crystal & space group & case & method & result \\
\hline
orthorhombic La12Co2Rh & Fdd2, no. 43 & - & ML-r²SCAN & magnitude of the spin polarisation of the Fermi-level density of states 2 % \\
tetragonal LiNa2CrO4 & I-42m, no. 121 & - & ML-r²SCAN+U & electron effective mass for density of states calculations 3 mₑ \\
orthorhombic Sr6Gd3Zr2InO16 & Ama2, no. 40 & - & ML-r²SCAN & maximum harvesting FOM (e31,f)²/(ε_0ε_r) 1.0 GPa \\
orthorhombic YGaS3 & Pnma, no. 62 & at 300 kelvin & ML-r²SCAN & median phonon MFP for thermal transport 27 nm \\
cubic La6Ga2OI & Fm-3m, no. 225 & - & ML-r²SCAN+rVV10 & reflectivity at the bottom of the spectral dip 52 % \\
TaCrTiO6 & P42nm & - & ML-r²SCAN shifted to the HSE06 gap & real part of the refractive index at 589 nm with the electric field perpendicular to c 2.3 \\
monoclinic Sc2In2B4SeO14 & C2/c, no. 15 & - & ML-r²SCAN & ionic dielectric constant 10 \\
tetragonal ordered NbCoAs0.5Sb0.5 & I-42d, no. 122 & - & ML-r²SCAN & reflectance in the transparent region below the gap 0.42 \\